Rough figures, taken from calculations and perturbed at random

Task: estimate the approximate HSE06 result for an oxygen monovacancy adjacent to silicon incorporated on the aluminum sublattice in θ-Al2O3 in C2/m (remark: Si_Al–v_O(-4) can rearrange into a lower defect; some electrons of Si_Al–v_O(-4) may be the host's own; Si_Al–v_O(-4) may not be converged).
Answer: association energy for (Si_Al–V_O) (q = -4) formed from Si_Al (q = -1) + V_O (q = -1) + 2 e⁻ (positive means attraction) 1.05 eV

Q: What does approximate HSE06 give for oxygen incorporated on the phosphorus sublattice adjacent to oxygen incorporated on the phosphorus sublattice in ZB InP?
A: The association energy for neutral pair from neutral constituents (positive means attraction) is 0.74 eV.

Q: What does approximate HSE06 give for magnesium incorporated on the titanium sublattice adjacent to lanthanum incorporated on the strontium sublattice in antiferrodistortive SrTiO3 (remark: sensitive to the host's soft mode; the perfect host can distort, which the reference lacks; the host may rearrange around La_Sr–Mg_Ti(+1); the host may rearrange around Mg_Ti(0))?
A: The association energy for (La_Sr–Mg_Ti) (q = +1) formed from La_Sr (q = +1) + Mg_Ti (q = 0) (positive means attraction) is -0.1 eV.

Q: What does approximate HSE06 give for scandium incorporated on the gallium sublattice adjacent to manganese incorporated on the gallium sublattice in wurtzite GaN in P63mc?
A: The association energy for (Mn_Ga–Sc_Ga) (q = 0) formed from Mn_Ga (q = 0) + Sc_Ga (q = 0) (positive means attraction) is -0.06 eV.